Estimates for ideal, clean interfaces

When Fm-3m Ag(111) on R-3 MnTiO3(10-14) is calculated with ML-r2SCAN+rVV10 (remark: this method failed a lab check: work of separation), the work of separation W_sep is 0.82 J m⁻².

When Fm-3m Al(111) with a Fd-3m NdPt2(111) overlayer is calculated with ML-r2SCAN+rVV10, the work of separation W_sep is 3.36 J m⁻².

When P4/mmm BaNb4O6(001) with a Pnma Nb2C(201) overlayer is calculated with ML-r2SCAN+rVV10, the work of separation W_sep is 2.67 J m⁻².

We ran ML-r2SCAN+rVV10 on F-43m GaAs(110) with a R-3m PdCoO2(01-12) overlayer (remark: this method failed a lab check: work of separation) and found that its work of separation W_sep is 0.9 J m⁻².

We ran ML-r2SCAN+rVV10 on P63/mmc Ti3SiC2(0001) with a Pm-3m NbRh3(100) overlayer and found that its work of separation W_sep is 5.89 J m⁻².

We ran ML-r2SCAN+rVV10 on P4/nmm AgLaOS(102) with a Fm-3m Pd(100) overlayer (remark: this method failed a lab check: work of separation) and found that its work of separation W_sep is 1.86 J m⁻².

When Pnma PbBr2(001) with a R-3m Pt3Te4(0001) overlayer is calculated with ML-r2SCAN+rVV10 (remark: this method failed a lab check: work of separation), the work of separation W_sep is 0.26 J m⁻².

When F-43m AlSb(100) with a Fm-3m RbH(110) overlayer is calculated with ML-r2SCAN+rVV10, the work of separation W_sep is 1.19 J m⁻².